Surrogate-model predictions

{"compound": "monoclinic HfO2", "space_group": "P2_1/c", "system": "Si(Hf)–Na(Hf) pair", "method": "estimated HSE06", "remark": "shallow levels aren't counted", "acceptor level (0/−) above Ev [eV]": 0.9}
{"compound": "4H-SiC", "space_group": "P63mc", "system": "In on Si's site next to S on C's site", "method": "ML-predicted HSE06", "remark": "shallow levels aren't counted", "donor level (+/0) above Ev [eV]": 2.99}